compound & symmetry & case & functional & result \\
\hline
Ru$_6$Ga$_2$Al & No. 12 & (010) surface plane & ML-RPBE & DFT-RPBE adsorption energy E$_{ads}$ of H -0.4 eV \\
HfCo$_3$B$_2$ & No. 191 & (10$\bar{1}$1) surface plane & ML-RPBE & DFT-RPBE adsorption energy E$_{ads}$ of H -0.7 eV \\
Fe3B3N & Cmcm & (010) surface & ML-RPBE & DFT-RPBE adsorption energy E$_{ads}$ of H -0.1 eV \\
gold(I) sulfide & No. 81 & (112) surface plane & an ML model of the study of adsorption in HSE06 (starting from r2SCAN's structures) & adsorption energy E$_{ads}$ of C at the HSE06 level 4.2 eV \\
ScWC2 & Fd-3m & (111) surface & ML-RPBE & DFT-RPBE adsorption energy E$_{ads}$ of H -1.0 eV \\
BaCu2GeS4 & P3121 & (21-30) surface & an ML model of the study of adsorption in HSE06 (starting from r2SCAN's structures) & adsorption energy E$_{ads}$ of O at the HSE06 level 1.3 eV \\
FeNiB2 & Pmc21 & (102) surface & an ML model of the study of adsorption in HSE06+D4 (starting from r2SCAN's structures) & HSE06-D4 adsorption energy of CO -1.6 eV \\
CuMo$_3$Cs$_4$ & No. 2 & (010) surface plane & an ML model of the study of adsorption in HSE06+D4 (starting from r2SCAN's structures) & ΔE_H* (HSE06+D4) -0.3 eV \\
CuCdZr$_2$O$_6$ & No. 148 & (0001) surface plane & ML-RPBE & DFT-RPBE adsorption energy E$_{ads}$ of C 4.5 eV \\
LiNi$_3$InO$_5$ & No. 12 & (151) surface plane & ML-RPBE & DFT-RPBE adsorption energy E$_{ads}$ of H 0.2 eV \\
La6SiTe5 & C2/m & (10-1) surface & an ML model of the study of adsorption in HSE06 (starting from r2SCAN's structures) & adsorption energy E$_{ads}$ of H at the HSE06 level -0.2 eV \\
Li$_5$NiCo$_3$Ge$_3$O$_{12}$ & No. 7 & (010) surface plane & an ML model of the study of adsorption in HSE06 (starting from r2SCAN's structures) & ΔE$_{ads}$(H$_2$O) at the HSE06 level -0.9 eV \\
LaCuAu & No. 187 & (11$\bar{2}$0) surface plane & ML-RPBE & DFT-RPBE adsorption energy E$_{ads}$ of O -1.9 eV \\
Sr2PtGa & R3m & (0001) surface & ML-RPBE & DFT-RPBE adsorption energy E$_{ads}$ of N -0.1 eV \\
DyAl$_4$C$_3$N & No. 8 & (010) surface plane & ML-RPBE & DFT-RPBE adsorption energy E$_{ads}$ of C 2.0 eV \\
MgPd$_2$Ga & No. 123 & (112) surface plane & ML-RPBE & DFT-RPBE CO adsorption energy -0.6 eV \\
Sr$_2$Rh$_3$As$_3$ & No. 71 & (116) surface plane & ML-RPBE & DFT-RPBE OH adsorption energy -0.6 eV \\
Pt2RhGe & P4/mmm & (111) surface & ML-RPBE & DFT-RPBE adsorption energy E$_{ads}$ of H -0.4 eV \\
HfCoZn & No. 74 & (121) surface plane & ML-RPBE & DFT-RPBE adsorption energy E$_{ads}$ of H -0.7 eV \\
La2Pd2Ag & P4/mbm & (101) surface & ML-RPBE & DFT-RPBE CH$_3$ adsorption energy 0.6 eV \\
LiV$_7$Fe$_{42}$B$_{20}$ & No. 1 & (001) surface plane & ML-RPBE & DFT-RPBE adsorption energy E$_{ads}$ of O -1.2 eV \\
Ba$_3$Ca$_9$O$_{16}$ & No. 115 & (001) surface plane & ML-DFT-r2SCAN & DFT-r2SCAN adsorption energy of atomic hydrogen -0.6 eV \\
Ba$_{15}$O$_{14}$ & No. 164 & (11$\bar{2}$0) surface plane & ML-RPBE & DFT-RPBE OH adsorption energy -1.6 eV \\
LaNi$_3$Ge$_2$ & No. 74 & (101) surface plane & ML-DFT-r2SCAN & DFT-r2SCAN adsorption energy of atomic sulfur -2.4 eV \\
PbPd$_3$Ga$_2$ & No. 164 & (11$\bar{2}$0) surface plane & an ML model of the study of adsorption in HSE06+D4 (starting from r2SCAN's structures) & ΔE_H* (HSE06+D4) -0.2 eV \\
TcRhAs$_2$ & No. 26 & (011) surface plane & ML-RPBE & DFT-RPBE adsorption energy E$_{ads}$ of C 2.7 eV \\
Ba$_2$RhO$_4$ & No. 142 & (001) surface plane & ML-DFT-r2SCAN & energy of adsorption of OH (r²SCAN meta-GGA) 1.0 eV \\
Cu2HgAl & P4/mmm & (001) surface & an ML model of the study of adsorption in HSE06 (starting from r2SCAN+rVV10's structures) & adsorption energy E$_{ads}$ of S at the HSE06 level -0.2 eV \\
CoZnAl & F-43m & (111) surface & an ML model of the study of adsorption in HSE06+D4 (starting from r2SCAN+rVV10's structures) & ΔE_H* (HSE06+D4) -0.7 eV \\
Fe$_{10}$Sn$_3$Pb$_3$ & No. 164 & (0001) surface plane & ML-RPBE & DFT-RPBE adsorption energy E$_{ads}$ of C 3.1 eV \\
RbGdTeSe & No. 160 & (10$\bar{1}$1) surface plane & ML-DFT-r2SCAN & energy of adsorption of H$_2$O (r²SCAN meta-GGA) -0.9 eV \\
AlTaO4 & P2/c & (11-1) surface & an ML model of the study of adsorption in HSE06 (starting from r2SCAN's structures) & ΔE$_{ads}$(CO) at the HSE06 level -0.5 eV \\